# Surrogate-model predictions for possibly hypothetical materials (not first-principles results)

ML-r2SCAN predicts that Ca6Ag5Au (No. 65) has an unscreened plasma frequency of 5.76 eV.
ML-r2SCAN gives Sr5Ca3La2Sc10Ir5 (No. 123) an unscreened plasma frequency of 1.88 eV.
ML-r2SCAN+U predicts that CeY2Bi4 (No. 55) has an unscreened plasma frequency of 2.15 eV.
ML-r2SCAN gives ZrTaRe2B4P4 (No. 65) an unscreened plasma frequency of 3.29 eV.